Machine-learning estimates, not calculations

ML-estimated HSE06 predicts that an interstitial Fe atom as a nearest neighbour of Mg on the C sublattice in diamond has a binding energy when E_F lies at the valence band's top of 2.63 eV.